Estimates, from a fitted model

# ML-estimated band-gap energy [eV]; ML-estimated Debye temperature [K]; ML-estimated formation enthalpy per atom [eV per atom]; ML-estimated thermal conductivity [W/mK]
Hg0.0085Mg0.1615ZrSe2, 1.0 231 -1.5 1.52
NiP0.75As0.25S3, 1.6 254 -0.41 3.12
tetragonal Zn2Si0.97Ge0.03O4 [P4322], 5.4 448 -2.4 5.8
SrY2Se2S2 [Cccm], 2.7 275 -2.3 1.96
CsMg4Al5S12, 4.2 325 -1.5 1.87
Se0.81Te0.19, 1.5 157 -0.01 1.24
LaMn2ZnAs3, 0.39 272 -0.76 2.01
Hg2ZnCd2Te5, 0.74 155 -0.37 0.79
In3AgSe0.8Te4.2, 0.79 163 -0.39 0.79
cubic Cs2SnBr2.11Cl3.89 [Fm-3m], 3.8 124 -1.7 0.61
C0.9B0.1, 3.7 1577 0.06 243
Ba0.99Hg0.01Se3, 1.6 201 -1.2 0.99
Bi2Te2.7S0.3, 0.22 163 -0.17 1.04
FeSiAs, 0.38 495 -0.30 8.4
KNb0.8Ta0.2O3, 3.2 442 -2.8 2.96
Bi2Te2S9, 1.3 186 -0.14 0.83